Predictions of a model fitted to DFT for materials that may not exist (not simulated directly):

| crystal | symmetry | case | theory | result |
|---|---|---|---|---|
| ordered Al2Zn1.5Hg0.5CrS6(100) | C2/c, #15 | from the bulk band edges | ML-DFT-HSE06 | ionization potential (IP) 5.54 eV |
| KNa3LiAlO4 | Cmc21, #36 | single Al ↔ Li site swap, charge: 0 | ML-DFT-r2SCAN | site-exchange energy for two neighboring atoms 1.59 eV |